amorphous Hf0.9Zr0.1O2 on GaAs | ML-r2SCAN with hybrid band edges (remark: a learned potential made the glass; this method failed a lab check) | CBO (Hf0.9Zr0.1O2 − GaAs): 2.02 eV
Ge0.6Mg0.4O1.6/WSe2 monolayer insulator-semiconductor interface | ML-r2SCAN with hybrid band edges (remark: a learned potential made the glass; this method failed a lab check) | CBO (Ge0.6Mg0.4O1.6 − WSe2): 0.46 eV
Nd0.6Y0.4O1.5/GaN insulator-semiconductor interface | ML-r2SCAN with hybrid band edges (remark: a learned potential made the glass; this method failed a lab check; 4f levels left out) | CBO (Nd0.6Y0.4O1.5 − GaN): 1.39 eV
Sc0.5Y0.5O1.09N0.27/GaN insulator-semiconductor interface | ML-r2SCAN with hybrid band edges (remark: a learned potential made the glass; this method failed a lab check) | CBO (Sc0.5Y0.5O1.09N0.27 − GaN): 1.23 eV
Nb0.9Sc0.1O2.4/4H-SiC insulator-semiconductor interface | ML-r2SCAN with hybrid band edges (remark: a learned potential made the glass; this method failed a lab check) | CBO (Nb0.9Sc0.1O2.4 − 4H-SiC): -0.16 eV
Sn0.8Sc0.2O1.9/Ge insulator-semiconductor interface | ML-r2SCAN with hybrid band edges (remark: a learned potential made the glass; this method failed a lab check) | CBO (Sn0.8Sc0.2O1.9 − Ge): -0.21 eV
amorphous Nb0.5Si0.5O1.37N0.59 on 4H-SiC | ML-r2SCAN with hybrid band edges (remark: a learned potential made the glass; this method failed a lab check) | CBO (Nb0.5Si0.5O1.37N0.59 − 4H-SiC): 0.06 eV
amorphous Al0.7Ta0.3O1.54N0.17 on monolayer WS2 | ML-r2SCAN with hybrid band edges (remark: a learned potential made the glass; this method failed a lab check) | CBO (Al0.7Ta0.3O1.54N0.17 − WS2): 1.27 eV
amorphous AlN on Ge | ML-r2SCAN with hybrid band edges (remark: a learned potential made the glass; this method failed a lab check) | CBO (AlN − Ge): 1.60 eV
Ti0.8Sc0.2O1.9/GaN insulator-semiconductor interface | ML-r2SCAN with hybrid band edges (remark: a learned potential made the glass; this method failed a lab check) | CBO (Ti0.8Sc0.2O1.9 − GaN): 0.74 eV
Ge0.8Nb0.2O2.1/MoTe2 monolayer insulator-semiconductor interface | ML-r2SCAN with hybrid band edges (remark: a learned potential made the glass; this method failed a lab check) | CBO (Ge0.8Nb0.2O2.1 − MoTe2): 0.36 eV
In0.8Mg0.2O1.2N0.13/GaN insulator-semiconductor interface | ML-r2SCAN with hybrid band edges (remark: a learned potential made the glass; this method failed a lab check) | CBO (In0.8Mg0.2O1.2N0.13 − GaN): -1.46 eV
amorphous AlBO3 on Ge | ML-r2SCAN with hybrid band edges (remark: a learned potential made the glass; this method failed a lab check) | CBO (AlBO3 − Ge): 3.94 eV
Al0.7Dy0.3O1.5/4H-SiC insulator-semiconductor interface | ML-r2SCAN with hybrid band edges (remark: a learned potential made the glass; this method failed a lab check; 4f levels left out) | CBO (Al0.7Dy0.3O1.5 − 4H-SiC): 0.83 eV
Al0.6Ti0.4O1.7/Ga2AsP insulator-semiconductor interface | ML-r2SCAN with hybrid band edges (remark: a learned potential made the glass; this method failed a lab check) | CBO (Al0.6Ti0.4O1.7 − Ga2AsP): 0.85 eV
amorphous In0.9Ta0.1O1.6 on GaN | ML-r2SCAN with hybrid band edges (remark: a learned potential made the glass; this method failed a lab check) | CBO (In0.9Ta0.1O1.6 − GaN): -1.25 eV
La0.8Y0.2O1.09N0.27/GaN insulator-semiconductor interface | ML-r2SCAN with hybrid band edges (remark: a learned potential made the glass; this method failed a lab check) | CBO (La0.8Y0.2O1.09N0.27 − GaN): 0.83 eV
Si0.7Nb0.3O2.15/InP insulator-semiconductor interface | ML-r2SCAN with hybrid band edges (remark: a learned potential made the glass; this method failed a lab check) | CBO (Si0.7Nb0.3O2.15 − InP): 2.33 eV
Al0.8Ge0.2O1.6/4H-SiC insulator-semiconductor interface | ML-r2SCAN with hybrid band edges (remark: a learned potential made the glass; this method failed a lab check) | CBO (Al0.8Ge0.2O1.6 − 4H-SiC): 0.63 eV
Sc0.6Si0.4O1.46N0.16/4H-SiC insulator-semiconductor interface | ML-r2SCAN with hybrid band edges (remark: a learned potential made the glass; this method failed a lab check) | CBO (Sc0.6Si0.4O1.46N0.16 − 4H-SiC): 1.44 eV
Si0.8Ge0.2O1.71N0.19/Si insulator-semiconductor interface | ML-r2SCAN with hybrid band edges (remark: a learned potential made the glass; this method failed a lab check) | CBO (Si0.8Ge0.2O1.71N0.19 − Si): 2.26 eV
Sn0.9In0.1O2/4H-SiC insulator-semiconductor interface | ML-r2SCAN with hybrid band edges (remark: a learned potential made the glass; this method failed a lab check) | CBO (Sn0.9In0.1O2 − 4H-SiC): -1.85 eV
Ti0.7Lu0.3O1.85/WS2 monolayer insulator-semiconductor interface | ML-r2SCAN with hybrid band edges (remark: a learned potential made the glass; this method failed a lab check) | CBO (Ti0.7Lu0.3O1.85 − WS2): 0.66 eV
Si0.9Zn0.1O1.9/GaN insulator-semiconductor interface | ML-r2SCAN with hybrid band edges (remark: a learned potential made the glass; this method failed a lab check) | CBO (Si0.9Zn0.1O1.9 − GaN): 3.44 eV
Nb0.7Si0.3O2.35/GaN insulator-semiconductor interface | ML-r2SCAN with hybrid band edges (remark: a learned potential made the glass; this method failed a lab check) | CBO (Nb0.7Si0.3O2.35 − GaN): 1.02 eV
amorphous Y0.8Sc0.2O1.5 on 4H-SiC | ML-r2SCAN with hybrid band edges (remark: a learned potential made the glass; this method failed a lab check) | CBO (Y0.8Sc0.2O1.5 − 4H-SiC): 0.05 eV
Y0.8Al0.2O1.5/MoTe2 monolayer insulator-semiconductor interface | ML-r2SCAN with hybrid band edges (remark: a learned potential made the glass; this method failed a lab check) | CBO (Y0.8Al0.2O1.5 − MoTe2): 2.80 eV
amorphous Mg0.7Sc0.3O0.84N0.21 on GaN | ML-r2SCAN with hybrid band edges (remark: a learned potential made the glass; this method failed a lab check) | CBO (Mg0.7Sc0.3O0.84N0.21 − GaN): 0.81 eV
BeO/3C-SiC insulator-semiconductor interface | ML-r2SCAN with hybrid band edges (remark: a learned potential made the glass; this method failed a lab check) | CBO (BeO − 3C-SiC): 4.11 eV
Ta0.8Ti0.2O2.06N0.23/4H-SiC insulator-semiconductor interface | ML-r2SCAN with hybrid band edges (remark: a learned potential made the glass; this method failed a lab check) | CBO (Ta0.8Ti0.2O2.06N0.23 − 4H-SiC): -0.02 eV
Hf0.6Ga0.4O1.1N0.47/Si insulator-semiconductor interface | ML-r2SCAN with hybrid band edges (remark: a learned potential made the glass; this method failed a lab check) | CBO (Hf0.6Ga0.4O1.1N0.47 − Si): 0.80 eV
Hf0.6Ti0.4O2/GaSb insulator-semiconductor interface | ML-r2SCAN with hybrid band edges (remark: a learned potential made the glass; this method failed a lab check) | CBO (Hf0.6Ti0.4O2 − GaSb): 1.44 eV